P21/m PbTi3O7(001) on P63mc Al4SiC4(10-10) by ML-r2SCAN+rVV10 with HSE06 band edges -> valence band lineup (film measured from the substrate) -1.79 eV
I4/mmm Ba2ZnAs2 (001) covered by F-43m ZnSe (110), lattice match 2 by ML-r2SCAN+rVV10 with HSE06 band edges -> valence band lineup (film measured from the substrate) -1.86 eV
I4/mmm Cs2HgO2 (001) covered by F-43m InP (110) by ML-r2SCAN+rVV10 with HSE06 band edges -> valence band lineup (film measured from the substrate) -0.82 eV
P-3m1 CaMg2N2(0001) on C2/m NiPS3(001) by ML-r2SCAN+rVV10 with HSE06 band edges -> valence band lineup (film measured from the substrate) 1.65 eV
I4mm BaSrTi2O6(110) [perovskite (100)] on Cmcm Ta3N5(110) by ML-r2SCAN+rVV10 with HSE06 band edges -> valence band lineup (film measured from the substrate) -1.60 eV
Fmmm Rb2P3 (011) covered by Fm-3m ThO2 (111) by ML-r2SCAN+rVV10 with HSE06 band edges -> valence band lineup (film measured from the substrate) -3.60 eV
P-421m BaS3(001) on Fm-3m BaO(100) by ML-r2SCAN+rVV10 with HSE06 band edges -> valence band lineup (film measured from the substrate) -1.34 eV
P213 OsSi(100) on Pnma TaVO5(010) by ML-r2SCAN+rVV10 with HSE06 band edges -> valence band lineup (film measured from the substrate) 3.07 eV
P4_2/mnm MnF2 (100) covered by P2_1/c TaON (100) by ML-r2SCAN+rVV10 with HSE06 band edges -> valence band lineup (film measured from the substrate) 0.09 eV
P-3m1 Pr2O2S (0001) covered by I-42d ZnSnAs2 (110) by ML-r2SCAN+rVV10 with HSE06 band edges (remark: 4f levels left out) -> valence band lineup (film measured from the substrate) 1.68 eV
R-3c Al2O3 (0001) covered by Pmn2_1 AgCd2GaS4 (100) by ML-r2SCAN+rVV10 with HSE06 band edges -> valence band lineup (film measured from the substrate) 1.62 eV
Pnma CaTiO3(100) on Pmc21 AlInN2(100) [wurtzite (11-20)], fit 2 by ML-r2SCAN+rVV10 with HSE06 band edges -> valence band lineup (film measured from the substrate) -1.91 eV
Fd-3m Ga (110) covered by P-3m1 SrZn2P2 (0001), lattice match 2 by ML-r2SCAN+rVV10 with HSE06 band edges -> valence band lineup (film measured from the substrate) -0.22 eV
P212121 BaSiO3(001) on Pnma SrCaSn(001) by ML-r2SCAN+rVV10 with HSE06 band edges -> valence band lineup (film measured from the substrate) -5.12 eV
R-3m SrCN2 (01-12) covered by F-43m GaSb (100), lattice match 2 by ML-r2SCAN+rVV10 with HSE06 band edges -> valence band lineup (film measured from the substrate) 2.58 eV
F-43m BAs (110) covered by Pmc2_1 AlInN2 (010) [wurtzite (10-10)] by ML-r2SCAN+rVV10 with HSE06 band edges -> valence band lineup (film measured from the substrate) -1.70 eV